At the ML-DFT-r2SCAN level, AlRh8 [I4/mmm] shows a reflectivity at 650 nm of 78.0 %.